Approximate values from a learned model for materials that may not exist (not simulated directly).

ML-r²SCAN gives Ba2SrMgCl4F4 (P4mm, no. 99) an average electron effective mass of 0.55 m₀.
ML-r²SCAN gives AgYZnF6 (P-31c) an average electron effective mass of 0.57 m₀.